Estimated by a model fitted to DFT

| formula | theory | remark | result |
|---|---|---|---|
| Pm-3m Cu3Au(111) on Pnnm RuAs2(010) | surrogate r2SCAN+rVV10 | this method failed a lab check: work of separation | ideal work of separation (W_sep) 2 J m⁻² |
| YZn (100)/Au (110) interface | surrogate r2SCAN+rVV10 | - | ideal work of separation (W_sep) 3.77 J m⁻² |
| Fm-3m SrSe(100) on R-3m Bi2GeTe4(0001) | surrogate r2SCAN+rVV10 | - | ideal work of separation (W_sep) 0.3 J m⁻² |
| Sr3Ti2O7 (001)/ZnAl2Se4 (001) interface | surrogate r2SCAN+rVV10 | - | ideal work of separation (W_sep) 1.23 J m⁻² |
| V3B2 (201)/ScPd3 (110) interface | surrogate r2SCAN+rVV10 | - | ideal work of separation (W_sep) 4.1 J m⁻² |
| Pbcn MgNb2O6(100) on Pm-3m KMnF3(111) | surrogate r2SCAN+rVV10 | - | ideal work of separation (W_sep) 1.02 J m⁻² |
| Ta3B2 (100)/TiSe (10-10) interface | surrogate r2SCAN+rVV10 | - | ideal work of separation (W_sep) 2.34 J m⁻² |
| RbO (001)/MgAl2O4 (110) interface | surrogate r2SCAN+rVV10 | - | ideal work of separation (W_sep) 0.3 J m⁻² |
| orthorhombic perovskite-structured LaScO3 (010)/Pb (111) interface | surrogate r2SCAN+rVV10 | this method failed a lab check: a work of adhesion's change between two substrates | separation work 1 J m⁻² |
| C2/c GdNbO4(010) on R-3m RbErO2(10-14) | surrogate r2SCAN+rVV10 | - | ideal work of separation (W_sep) 0.93 J m⁻² |
| TaO2 (100)/Ba2CaWO6 (101) interface | surrogate r2SCAN+rVV10 | this method failed a lab check: work of separation | ideal work of separation (W_sep) 1.56 J m⁻² |
| SiO2 (110) (rutile type)/Mg (0001) interface | surrogate r2SCAN+rVV10 | this method failed a lab check: a work of adhesion's change between two substrates | separation work 1 J m⁻² |